At the ML-r2SCAN+rVV10 level, triclinic C9H11CdClN6O in #2 shows a predicted band gap of 3.57 eV. At the ML-r2SCAN level, Sn$_4$In$_2$AlTi$_{18}$Sb$_2$ in P-62m shows a predicted band gap of 0.00 eV.